Estimated by a model fitted to DFT

We ran ML-estimated HSE06 on a single Fe interstitial in the first coordination shell of B on the Si sublattice in 4H-SiC (remark: shallow levels aren't counted) and found that its transition level above valence band (0/-1) is 3 eV.
We ran ML-estimated HSE06 on the Si_O-Sr_Hf complex in monoclinic HfO2 (P21/c) (remark: shallow levels aren't counted) and found that its energy of the -1/-2 transition above the valence band top is 3.45 eV.
We ran ML-HSE06 on Nb on Si's site next to S on O's site in quartz (SiO2) (P3221) (remark: shallow levels aren't counted) and found that its +3/+2 thermodynamic level (from VBM) is 0.34 eV.
We ran ML-HSE06 on interstitial nickel beside lithium replacing an aluminum atom in α-Al2O3 (remark: shallow levels aren't counted) and found that its -1/-2 thermodynamic level (from VBM) is 5.46 eV.